{"formula": "NiSi(001)/cubic CdS(110) interface", "xc": "ML-r²SCAN+rVV10 with HSE06 band edges", "remark": "this method failed a lab check", "electron injection barrier [eV]": 0.20}
{"formula": "amorphous Sb17S70Te13", "xc": "ML-r²SCAN+D3", "remark": "a learned potential made the glass", "predicted bandgap without tail states [eV]": 1.25}
{"formula": "PdGa5 on Ge(110)", "xc": "ML-r²SCAN with HSE06 band edges", "remark": "this method failed a lab check", "electron injection barrier [eV]": 0.71}
{"formula": "orthorhombic Hg₂BAsSe₂", "sg": "Cmc2₁, no. 36", "case": "temperature: 300", "xc": "ML-r²SCAN", "direction-averaged phonon thermal conductivity of the isotopically pure crystal at 300 K from the Boltzmann transport equation with r2SCAN [W m-1 K-1]": 0.57}
{"formula": "rhombohedral KSr₇As₃Te₃", "sg": "R3, no. 146", "xc": "ML-r²SCAN+rVV10", "predicted electronic band gap [eV]": 1.91}
{"formula": "CH7F5N4Zr", "sg": "Pnma", "xc": "ML-r²SCAN+rVV10", "remark": "without LO-TO splitting", "ω_max(Γ) [cm⁻¹]": 3705}
{"formula": "monoclinic MnSiSe₄", "sg": "P2/m, no. 10", "xc": "ML-r²SCAN+rVV10", "shear modulus G [GPa]": 21.4}
{"formula": "silicon-arsenic-selenium-sulfur glass (17 at.% Si, 26 at.% As, 9 at.% Se and 48 at.% S)", "xc": "an ML model of a learned potential", "density ρ [g/cm^3]": 2.56}
{"formula": "monolayer PdSe₂ on a TiN(100) electrode", "xc": "ML-r²SCAN+rVV10 with HSE06 band edges", "remark": "this method failed a lab check", "electron injection barrier [eV]": 0.66}
{"formula": "triclinic CuTiO₃", "sg": "P1̄, no. 2", "xc": "ML-r²SCAN+U", "remark": "without LO-TO splitting", "ω_max(Γ) [cm⁻¹]": 742}
{"formula": "SrAg2SnOS3", "sg": "P1", "case": "at 300 K", "xc": "ML-r²SCAN+rVV10", "lattice thermal conductivity κ_l in the absence of isotopic disorder [W m-1 K-1]": 0.69}
{"formula": "AlB2-type YSi₂(101̄0)/Si(110) junction, lattice match 2", "xc": "ML-r²SCAN+rVV10", "remark": "this method failed a lab check", "W_sep [J/m²]": 1.94}
{"formula": "ZnF₂(100)/Sc₂Te₃(001) heterojunction", "xc": "ML-r²SCAN+rVV10 with HSE06 band edges", "valence band step from the substrate to the film [eV]": -5.18}
{"formula": "Fm-3m KCl(100) on R-3m RbLuSe2(10-14)", "xc": "ML-r²SCAN+rVV10 with HSE06 band edges", "valence band step from the substrate to the film [eV]": -3.28}
{"formula": "PbZn7Al16O32", "sg": "P-43m", "xc": "ML-r²SCAN", "shear modulus G [GPa]": 95}
{"formula": "Bi₂S₃ (2L)", "xc": "ML-r²SCAN+rVV10", "remark": "this method failed a lab check", "work of separation W_sep [J/m²]": 0.271}